Learned estimates of DFT results for possibly hypothetical materials

ML-DFT-r2SCAN gives an amorphous SiO2/HfO2 gate stack with 75% Sn–25% Ca oxide dipole layer (remark: a learned potential made the glass; this method failed a lab check; the HfO2 is largely crystalline) a threshold shift of -0.25 V.
ML-DFT-r2SCAN predicts that an amorphous SiO2/HfO2 gate stack with 75% Ga–25% Ca oxide dipole layer (remark: a learned potential made the glass; this method failed a lab check; the HfO2 is largely crystalline) has a threshold shift of -0.21 V.
ML-DFT-r2SCAN gives an amorphous SiO2/HfO2 gate stack with 75% Sr–25% Ta oxide dipole layer (remark: a learned potential made the glass; this method failed a lab check; the HfO2 is largely crystalline) a threshold shift of -0.93 V.
ML-DFT-r2SCAN gives an amorphous SiO2/HfO2 gate stack with 75% Te–25% Al oxide dipole layer (remark: a learned potential made the glass; this method failed a lab check; the HfO2 is largely crystalline) a threshold shift of -0.66 V.